However they are worded, all statements below give machine-learned estimates of the named method's results, not calculations or measurements. Some random noise has been added.

This section concerns the B interstitial at the Cr (bcc)/Si(111) interface (remark: an idealized interface), whose dopant segregation energy (best interface site relative to the semiconductor interior, negative if the interface is preferred) in ML-estimated r2SCAN is -3.2 eV.
With exchange and correlation described by ML-estimated r2SCAN, the best-site segregation energy (interface minus semiconductor interior) for the H interstitial at the plane of contact between V3Ge and Ge(110) (remark: an idealized interface) is -1.9 eV.
Estimated binding energy (positive if they attract) (between neutral defects) for an Al_i-Mn_i pair in diamond-cubic Ge (Fd-3m) (ML-estimated HSE06): 1.3 eV.
The value we adopt for the ML-estimated r²SCAN+rVV10 work of separation after relaxation of the Cu(111)/RuO2(110) (rutile structure) stack with 1.0e15 Cl atoms per square centimetre between the layers (remark: this method has passed no lab check, and failed one on pairs that react) is about 0.9 J m⁻².
According to ML-estimated r²SCAN+rVV10, the relaxed separation energy per unit area for a layer of Ir(001) on a substrate of ReO3(110) (rhenium trioxide structure) with 2/3 ML of H sandwiched between them (remark: this method has passed no lab check, and failed one on pairs that react) equals about 0.6 J m⁻².
For the pair binding energy (neutral defects, > 0 is attractive) of a vacancy of In next to Ti on Ga's site in CuAu-I ordered InGaAs2 (P-4m2, an ordered alloy), ML-estimated HSE06 yields 0.9 eV.
Estimated binding energy (neutral pair from neutral constituents, > 0 is attractive) for a pair made of F on a lattice site and Cu in an interstitial position (F_{Si}–Cuᵢ) in Si (ML-estimated HSE06): 2.5 eV.
Turning to W(110) in contact with Sr-ended SrVO3(001) (cubic perovskite structure) across an interface containing Zr impurities at 2.3e14 cm⁻² (remark: this method has passed no lab check, and failed one on pairs that react), the ML-estimated r²SCAN+rVV10 work of separation (relaxed separated slabs minus the joined interface, per unit area, with the impurity on its preferred side) amounts to 0.9 J m⁻².
System: a complex of the Cr interstitial and Hf incorporated on the Si sublattice in zinc-blende Si0.5Ge0.5 (F-43m, an ordered alloy); functional: ML-estimated HSE06; pair binding energy (energy released on pairing) for neutral pair from neutral constituents: about 0.76 eV.
Note that the ML-estimated HSE06 pairing energy for neutral defects (positive means attraction) for a C substitutional on Ge paired with a W substitutional on Ge (C_Ge–W_Ge) in zinc blende GeSi (chemically ordered alloy) is 0.17 eV.
ML-estimated r2SCAN relaxed work of separation (impurity left on the energetically preferred surface) for La2SiO5(100) (X1 oxyorthosilicate structure) covered first with 4.8 atoms/nm² of Mn and then with Cu(111) (remark: not checked against measurements): about 1.3 J m⁻².
Modelling the SrGe (relaxed from COD 2311053)/Si(110) heterointerface hosting one B atom in an interstitial position (remark: an idealized interface) with ML-estimated r2SCAN, one finds that the segregation energy per atom (most stable interface position minus a position inside the semiconductor) is -3.23 eV.
Estimated segregation energy (negative when the best interface site is more stable than a site inside the semiconductor) for the Nb interstitial at the interface between Pt2Sn3 and Si(111) (remark: an idealized interface) (ML-estimated r2SCAN): -2.57 eV.
We consider the hydrogen-cadmium pair (HGe–CdGe) in zincblende SiGe (ordered alloy structure), for which the ML-estimated HSE06 binding energy (isolated defects minus complex) for neutral pair from neutral constituents is 1.5 eV.
